A fitted model's guesses for materials that may not exist (not simulated directly)

Compound & Symmetry & Method & n$_{∞}$ \\
\hline
Li$_{4}$MnGeO$_{6}$ & C2 & ML-r²SCAN+U shifted to the HSE06 gap & 2.0 \\
Li$_{2}$MnSiTe$_{4}$ & Pnma & ML-r²SCAN+U shifted to the HSE06 gap & 2.5 \\
TlRhMo$_{2}$O$_{8}$ & P$\bar{3}$m1 & ML-r²SCAN shifted to the HSE06 gap & 2.1 \\
Ta$_{6}$NbCo$_{4}$F$_{42}$ & P2$_{1}$/c & ML-r²SCAN+rVV10 shifted to the HSE06 gap & 1.55 \\
La2NiMoO6 & P-1 & ML-r²SCAN+U shifted to the HSE06 gap & 2.3 \\
La$_{4}$Y$_{2}$Sn$_{6}$Se$_{6}$O$_{15}$ & Pc & ML-r²SCAN shifted to the HSE06 gap & 2.3 \\
Ba$_{3}$Pb$_{2}$O$_{9}$ & R$\bar{3}$m & ML-r²SCAN shifted to the HSE06 gap & 2.2 \\
C12H30O24Pr2 & P-1 & ML-r²SCAN+rVV10 shifted to the HSE06 gap & 1.59 \\
Hg$_{2}$IrS$_{2}$O$_{2}$F$_{3}$ & Cm & ML-r²SCAN+rVV10 shifted to the HSE06 gap & 2.3 \\
ZrWO5 & C2/c & ML-r²SCAN shifted to the HSE06 gap & 2.0 \\
FrKMgBr6 & Cm & ML-r²SCAN shifted to the HSE06 gap & 1.9 \\
I$_{10}$H$_{20}$Br$_{2}$GeCl$_{4}$ & P2/c & ML-r²SCAN+rVV10 shifted to the HSE06 gap & 2.0 \\
triclinic RuHg$_{2}$F$_{8}$ & P$\bar{1}$, no. 2 & ML-r²SCAN shifted to the HSE06 gap & 1.8 \\
Ba$_{2}$Sc$_{2}$Hf$_{4}$O$_{13}$ & C2/c & ML-r²SCAN shifted to the HSE06 gap & 2.0 \\
GeSb$_{2}$O$_{5}$ & Pnma & ML-r²SCAN+rVV10 shifted to the HSE06 gap & 2.1 \\
ScPoI & Pmmn & ML-r²SCAN shifted to the HSE06 gap+SOC & 3.0 \\